crystal	symmetry	theory	shear modulus G [GPa]
Ni9GaB8	Cmcm	ML-GGA-PBEsol	100